Approximate values from a learned model for known or invented materials.

Ir(001) on ζ-Fe2N-structured V2C(111) | ML-r2SCAN+rVV10 (remark: this method failed a lab check) | adhesion energy Wad (capped at twice the metal's surface energy): 5.1 J/m^2
Cd4SbPBr2 [Pc] | ML-r2SCAN+rVV10 shifted to the HSE06 gap | linear absorption coefficient (direct transitions, 589 nm): 3.7 per μm